CoNi6Pt5 in Immm, orthorhombic; ML-DFT (r2SCAN); plasma frequency: 5.83 eV
TiRhRuPt in Pm, monoclinic; ML-DFT (r2SCAN); plasma frequency: 5.09 eV
La2In in I4/mmm, tetragonal; ML-DFT (r2SCAN); plasma frequency: 3.15 eV
Fe2Co3Pt3 in P-6m2, hexagonal; ML-DFT (r2SCAN); plasma frequency: 5.35 eV
RbCuHfTe2S in Cmcm, orthorhombic; ML-r²SCAN+rVV10; plasma frequency: 0.36 eV
Hf3VBi2S5 in Pmm2, orthorhombic; ML-r²SCAN+rVV10; plasma frequency: 3.16 eV
Ti4Fe5Ga in P4/mmm; an ML model of the bands' velocities (r²SCAN, with PBEsol's spin-orbit correction); plasma energy in r2SCAN: 3.23 eV
Sc4BePd12C in P31m; ML-r²SCAN, from the Fermi surface; mean plasma frequency: 2.82 eV